These calculated values have been blurred a little, so none is exact

[approximate HSE06] monoclinic hafnia (P2_1/c), La_Hf-C_O complex: pair binding energy for EF at the CBM (energy cost of separating the pair) = -0.95 eV
[approximate HSE06] alpha-quartz silicon dioxide, F_O-C_Si complex: pair binding energy for C_Si (q = 0) + F_O (q = -1) -> (C_Si–F_O) (q = -1) (energy cost of separating the pair) = 0.59 eV
[approximate HSE06] IGZO (P2/m), F_i-Sn_In complex, an ordered alloy (remark: Sn_In–F_i(0) is lower with its parts further apart; Sn_In–F_i can rearrange into a lower defect; F_i can rearrange into a lower defect): pair binding energy for EF at the CBM (energy cost of separating the pair) = 0.01 eV
[approximate HSE06] wurtzite GaN (P63mc), Zn on Ga's site next to interstitial Ga (remark: Zn_Ga–Ga_i(+2) has rearranged away from the named sites): pair binding energy for EF at midgap (energy cost of separating the pair) = 3.38 eV
[approximate HSE06] c-boron nitride, V_N-S_N complex (remark: S_N–v_N can rearrange into a lower defect; v_N can rearrange into a lower defect): pair binding energy for S_N (q = +1) + V_N (q = 0) -> (S_N–V_N) (q = +1) (energy cost of separating the pair) = 1.1 eV
[approximate HSE06] HZO (Pc), Sc_Hf-La_Zr complex, an ordered alloy (remark: the host may rearrange around La_Zr–Sc_Hf(+2); the host may rearrange around La_Zr–Sc_Hf(+1)): E(2+/1+) - E_VBM = 0.6 eV
[approximate HSE06] gallium(III) arsenide (F-43m), interstitial Ru (Ru_i) diffusion, zinc-blende, q=+2 (remark: At the highest saddle the closed shell isn't the lowest electronic state; If the spin changes on the way, to 2 unpaired electrons, the barrier in r2SCAN in the smaller cell could be as low as 1.29 eV; If the spin changes on the way, to 4 unpaired electrons, the barrier in r2SCAN in the smaller cell could be as low as 1.36 eV): energy barrier for three-dimensional migration = 1.76 eV
[approximate HSE06] aluminum oxide (R-3c), Si–vacancy pair moving on the Al sublattice, corundum, q=-2: migration energy in the (0 0 1) plane = 2.37 eV
[approximate HSE06] disilicon dinitride oxide (Cmc2_1), O_N-B_Si complex: pair binding energy for EF at midgap (energy cost of separating the pair) = 1.84 eV
[approximate HSE06] 4H-silicon carbide (P6_3mc), Be_Si-B_C complex (remark: B_C–Be_Si can rearrange into a lower defect): E(1-/2-) - E_VBM = 2.39 eV
[approximate r²SCAN] hafnium orthosilicate (I4_1/amd), interstitial H (H_i) diffusion, zircon-type, q=-1: energy barrier for three-dimensional migration = 0.24 eV
[approximate HSE06] c-silicon, Ge_Si-C_Si complex: pair binding energy for C_Si (q = 0) + Ge_Si (q = 0) -> (C_Si–Ge_Si) (q = 0) (energy cost of separating the pair) = -0.07 eV
[approximate r²SCAN] Si3N4 (P63/m), Mn migration by the interstitial mechanism, β-phase, charge +2, unpaired electrons: 5: energy barrier for migration along [0 0 1] = 0.48 eV
[approximate HSE06] A-type lanthana, V_O-V_La complex (remark: the host may rearrange around v_La–v_O(+2); a lower state of v_La–v_O(+2) may be missing; the host may rearrange around v_La–v_O(+1)): E(2+/1+) - E_VBM = 0.84 eV
[approximate HSE06] rutile GeO2 (P42/mnm), As on Ge's site next to a vacancy of Ge (remark: As_Ge–v_Ge(+1) can rearrange into a lower defect; the host may rearrange around As_Ge–v_Ge(+1); As_Ge–v_Ge can rearrange into a lower defect; v_Ge(0) can rearrange into a lower defect; the host may rearrange around v_Ge(0); v_Ge can rearrange into a lower defect): pair binding energy for As_Ge (q = +1) + V_Ge (q = 0) -> (As_Ge–V_Ge) (q = +1) (energy cost of separating the pair) = 0.51 eV
[approximate HSE06] wurtzite AlN (P63mc), vacancy of N next to interstitial H (remark: the atom fills the vacancy): pair binding energy for EF at the VBM (energy cost of separating the pair) = -0.74 eV
[approximate HSE06] zinc-blende cadmium telluride, V_Cd-Cl_Te complex: pair binding energy for EF at the CBM (energy cost of separating the pair) = 1.49 eV
[approximate HSE06] beta-gallium(III) oxide, Ti_Ga-Li_Ga complex: E(1+/0) - E_VBM = 0.89 eV
[approximate r²SCAN] tantalum mononitride (P-6m2), W–vacancy pair moving on the Ta sublattice, WC-type: energy barrier for migration along [0 0 1] = 4.23 eV
[approximate HSE06] scandia (Ia-3), interstitial Fe (Fe_i) diffusion, bixbyite, q=+3, unpaired electrons: 5: energy barrier for three-dimensional migration = 2.02 eV
[approximate HSE06] zincite (zinc(II) oxide), H_i-S_O complex: pair binding energy for EF at midgap (energy cost of separating the pair) = -0.04 eV
[approximate r²SCAN] yttrium oxyfluoride (R-3m), interstitial Sb (Sb_i) diffusion, rhombohedral, q=+5 (remark: r2SCAN's barrier changed by +0.55 eV from the smaller supercell to the larger, so it may not be converged in the cell's size; In r2SCAN a form with the displaced host atom further from the guest, or the host further rearranged, lies up to 0.5 eV below the lowest compact form; In r2SCAN the search met a form with two or more host atoms on other elements' sites, 2.2 eV under the path's top; The r2SCAN search in 96 sites also met a path whose top is at only about 1.3 eV; The lowest form's or the saddle's largest moves, in the smaller cell and then in HSE06, add up to over 0.8 Å, so HSE06's value is less sure): migration energy in the (0 0 1) plane = 2.19 eV
[approximate HSE06] zinc-blende indium(III) phosphide, V_P-Sn_In complex: pair binding energy for EF at midgap (energy cost of separating the pair) = 0.34 eV
[approximate HSE06] m-zirconium dioxide, N_O-Ge_Zr complex: E(4+/3+) - E_VBM = 0.98 eV
[approximate r²SCAN] Y3Al5O12 (Ia-3d), Si migration by the interstitial mechanism, garnet, charge +4: energy barrier for three-dimensional migration = 2.01 eV
[approximate r²SCAN] zinc(II) selenide (F-43m), interstitial B (B_i) diffusion, zinc-blende, q=+3: energy barrier for three-dimensional migration = 0.82 eV
[approximate HSE06] zinc-blende gallium(III) phosphide, Zn_Ga-Cd_Ga complex: pair binding energy for Cd_Ga (q = -1) + Zn_Ga (q = -1) -> (Cd_Ga–Zn_Ga) (q = -2) (energy cost of separating the pair) = -0.27 eV
[approximate HSE06] 2H-WS2 (P63/mmc), N on S's site next to interstitial H: pair binding energy for neutral pair from neutral constituents (energy cost of separating the pair) = 3.87 eV
[approximate HSE06] cubic Y2O3 (Ia-3), F on O's site next to a vacancy of Y: pair binding energy for EF at midgap (energy cost of separating the pair) = 1.3 eV